These calculated values have been blurred a little, so none is exact

- quartz (SiO2) (P3_221, trigonal), Si-site Zr adjacent to interstitial Li (Zr_Si–Li_i): approximate HSE06 (remark: the host may rearrange around Zr_Si–Li_i(-1); the host may rearrange around Li_i(-1)) pair binding energy for (Zr_Si–Li_i) (q = -1) from Zr_Si (q = 0) + Li_i (q = -1) (energy released on pairing) 0.76 eV
- wurtzite GaN (P63mc), Al on Ga's site next to interstitial Li: approximate HSE06 pair binding energy for (Al_Ga–Li_i) (q = +1) from Al_Ga (q = 0) + Li_i (q = +1) (energy released on pairing) 0.02 eV
- diamond cubic Si, substitutional Pt impurity adjacent to a substitutional Te impurity (Pt_Si–Te_Si): approximate HSE06 donor level (0/+1) below E_c 0.39 eV
- zircon-type ZrSiO4, O-site F adjacent to Si-site P (F_O–P_Si): approximate HSE06 pair binding energy for (F_O–P_Si) (q = +2) from F_O (q = +1) + P_Si (q = +1) (energy released on pairing) -1.35 eV
- HfZrO4 (Pc), La on Hf's site next to Ta on Hf's site, an ordered alloy: approximate HSE06 pair binding energy for neutral defects (energy released on pairing) 3.85 eV
- CuAu-I ordered InGaAs2 (P-4m2, tetragonal), Ga-site Si adjacent to an As vacancy defect (Si_Ga–Vac_As), an ordered alloy: approximate HSE06 double donor level (+1/+2) above E_v 0.05 eV
- diamond-cubic Ge (Fd-3m), As on Ge's site next to interstitial H: approximate HSE06 pair binding energy for neutral defects (energy released on pairing) 1.47 eV
- monoclinic HfO2 (P2_1/c, monoclinic), Hf-site Al adjacent to an O vacancy defect (Al_Hf–Vac_O): approximate HSE06 pair binding energy for neutral defects (energy released on pairing) 3.71 eV
- 4H-SiC (P6_3mc, hexagonal), migration of the Al interstitial, singly positive: approximate r2SCAN migration barrier within the (0 0 1) plane 0.94 eV
- rocksalt MgO, Mg-site Al adjacent to Mg-site Li (Al_Mg–Li_Mg): approximate HSE06 pair binding energy for neutral defects (energy released on pairing) 6.75 eV
- hexagonal La2O3, La-site Sr adjacent to La-site Sr (Sr_La–Sr_La): approximate HSE06 (remark: the host may rearrange around Sr_La–Sr_La(0)) pair binding energy for neutral defects (energy released on pairing) 1.3 eV
- diamond-cubic C (Fd-3m, cubic), migration of the Al interstitial, singly positive: approximate r2SCAN E_m (3D) 0.74 eV